Estimates for ideal, clean interfaces

## Fe3Al(100) on PdS2(001)
ML-r2SCAN+rVV10 results
remark: this method failed a lab check: work of separation
work of separation: 2.92 J/m²

## I41/amd Mo2N(001) on P4/mbm Nb3B2(110)
ML-r2SCAN+rVV10 results
work of separation: 4.36 J/m²

## Fm-3m ScSb(100) on I4/m Ti4O5(100)
ML-r2SCAN+rVV10 results
work of separation: 1.54 J/m²

## Ba2Nb5O9(001) on NiSb(10-11)
ML-r2SCAN+rVV10 results
work of separation: 1.44 J/m²

## Pm-3m YbIn(100) on Fd-3m PrPt2(110)
ML-r2SCAN+rVV10 results
work of separation: 3 J/m²

## tetragonal MoO2(101) on AlPO4(10-10)
ML-r2SCAN+rVV10 results
remark: this method failed a lab check: work of separation
work of separation: 1.4 J/m²

## NbRu(101) on PtSn(10-11)
ML-r2SCAN+rVV10 results
work of separation: 3.3 J/m²

## CuAu(101)/baddeleyite-structured HfO2(111)
ML-r2SCAN+rVV10 results
remark: this method failed a lab check: a work of adhesion's change between two substrates
work of separation: 0.89 J/m²

## ZrS(001) on PtS(101)
ML-r2SCAN+rVV10 results
remark: this method failed a lab check: work of separation
work of separation: 1.84 J/m²

## PmPo(100) on Co2MnSn(100)
ML-r2SCAN+rVV10 results
work of separation: 2.44 J/m²

## MnPt(001) on Sb2Se3(100)
ML-r2SCAN+rVV10 results
remark: this method failed a lab check: work of separation
work of separation: 2.01 J/m²

## RuAl(110)/V-terminated V3Si(001)
ML-r2SCAN+rVV10 results
remark: this method has passed no lab check, and failed one on pairs that react
work of separation: 4.21 J/m²